Estimates only: a machine-learned model predicted what each named method would give, and no value below is a calculation or measurement. Some random noise has been added.

This section concerns the nearest-neighbour pair of an interstitial Ag atom and Au substituting for Ti in SrTiO3, whose neutral-pair binding energy in surrogate HSE06 is about 3.1 eV.
Going by surrogate HSE06, the pair binding energy (neutral charge states, negative if unbound) for one Br atom in place of a host Te atom paired with an interstitial vanadium atom at nearest-neighbour distance in ZnTe should be 0.2 eV.
The value we adopt for the surrogate HSE06 defect-pair binding energy of the Au_i defect next to the Se-on-O substitution in In2O3 (remark: all defects neutral) is 0.2 eV.
The surrogate HSE06 data give the binding energy for the Cr interstitial with the Mn_i defect as its nearest neighbour in zinc-blende ZnSe (remark: all defects neutral) as about 2.7 eV.
At the surrogate HSE06 level, the pair binding strength (energy by which the neutral pair lies below its separate neutral constituents) for the C interstitial immediately neighbouring an extra N atom between lattice sites in La2O3 is 3.1 eV.
The surrogate HSE06 number for the defect-pair binding energy of the first-neighbour pair formed by one Zn atom in place of a host Si atom and the Pt interstitial in 3C-SiC (remark: all defects neutral) is about 3.2 eV.
For the Cu interstitial in the first coordination shell of interstitial Mo in wurtzite ZnO, the binding energy (cost of moving the two defects far apart, all species neutral) at the surrogate HSE06 level of theory is about 0.7 eV.
The surrogate HSE06 prediction for the pairing energy (isolated neutral defects minus neutral pair, positive if bound) of a complex of F substituting for O and the Si monovacancy at nearest-neighbour separation in zircon, ZrSiO4 is about 6.2 eV.
In the surrogate HSE06 description of substitutional C on the Se site with the O adatom as its nearest neighbour in monolayer MoSe2, the pair binding strength (energy by which the neutral pair lies below its separate neutral constituents) is 2.6 eV.
The entry for the Mg vacancy and the Ti-on-Mg substitution in adjacent positions in the rock-salt MgO lattice records the surrogate HSE06 complex binding energy (sum of the two neutral formation energies minus that of the neutral pair) as 5.6 eV.
The pairing energy (isolated neutral defects minus neutral pair, positive if bound) obtained with surrogate HSE06 for the Re_Ga substitutional defect paired with a vacancy on the Ga sublattice at nearest-neighbour distance in GaSb (F-43m) is 0.09 eV.
At the surrogate HSE06 level, the neutral-pair binding energy (positive when the pair is more stable than its separate neutral parts) for an extra Ag atom between lattice sites and one P atom in place of a host O atom side by side in HfZrO4 is about 3.14 eV.
The surrogate HSE06 number for the pair binding strength (energy by which the neutral pair lies below its separate neutral constituents) of Si on the Sn sublattice next to the F_i defect in litharge-type SnO is about 3.1 eV.
The pair binding strength (energy by which the neutral pair lies below its separate neutral constituents) obtained with surrogate HSE06 for Bi substituting for O in the first coordination shell of Pd occupying one Ge site in GeO2 (P42/mnm) is about 2.6 eV.
